# Output of a DFT surrogate for real and hypothetical materials (not simulated directly)

[ML-r²SCAN+U+rVV10] triclinic V2FrCsBr8 (P1): conduction-band effective mass = 26.3 mₑ
[ML-r²SCAN+rVV10] monoclinic C6H16Br4N2Hg (P21/c): conduction-band effective mass = 0.86 mₑ
[ML-r²SCAN+U] Rb2MnCl2F2 (I4/mmm): conduction-band effective mass = 0.47 mₑ
[ML-r2SCAN meta-GGA] orthorhombic Y3LiSiS7 (Pca21): conduction-band effective mass = 1.08 mₑ
[ML-r²SCAN+U] cubic Mn3HgLi2O8 (P4332): conduction-band effective mass = 1.27 mₑ
[ML-r2SCAN meta-GGA] tetragonal YBa2O3Cl (P4/nmm): conduction-band effective mass = 0.62 mₑ
[ML-r²SCAN+rVV10] Fe15H18INO4W (P21): conduction-band effective mass = 5.2 mₑ
[ML-r2SCAN meta-GGA] trigonal HgGaRbCsF9 (P3m1): conduction-band effective mass = 17.4 mₑ
[ML-r2SCAN meta-GGA] tetragonal HfGdKO4 (P-421m): conduction-band effective mass = 0.81 mₑ
[ML-r²SCAN+rVV10] monoclinic Al2Mg2Se5 (C2): conduction-band effective mass = 0.261 mₑ
[ML-r²SCAN+rVV10] FrSeH (I4/m): conduction-band effective mass = 0.31 mₑ
[ML-r²SCAN+rVV10] triclinic C28H20Cl6CaN4 (P-1): conduction-band effective mass = 6.9 mₑ
[ML-r2SCAN meta-GGA] Ag5PSe4F2 (Amm2): conduction-band effective mass = 0.232 mₑ
[ML-r2SCAN meta-GGA] monoclinic Mn4GeSe2 (C2/m): conduction-band effective mass = 1.17 mₑ
[ML-r²SCAN+rVV10] cubic ZrHfSrBaO6 (F-43m): conduction-band effective mass = 0.57 mₑ
[ML-r²SCAN+rVV10] triclinic Sn2Hg3K4Se9 (P-1): conduction-band effective mass = 0.30 mₑ
[ML-r2SCAN meta-GGA] monoclinic Au2Si2O7 (P21/c): conduction-band effective mass = 1.90 mₑ
[ML-r²SCAN+rVV10] bischofite (MgCl2·6H2O): conduction-band effective mass = 0.47 mₑ
[ML-r²SCAN+rVV10] monoclinic CuYCaTe3 (P21/m): conduction-band effective mass = 0.42 mₑ
[ML-r2SCAN meta-GGA] monoclinic Mo2B2O9 (P21/c): conduction-band effective mass = 4.0 mₑ
[ML-r²SCAN+U] orthorhombic AmNiRuO5H (P212121): conduction-band effective mass = 8.3 mₑ
[ML-r²SCAN+U] double perovskite CrMnLa2O6: conduction-band effective mass = 1.43 mₑ
[ML-r2SCAN meta-GGA] ErMoO4F (P63): conduction-band effective mass = 3.3 mₑ
[ML-r²SCAN+rVV10] trigonal AlGaSeS2 (P3c1): conduction-band effective mass = 0.40 mₑ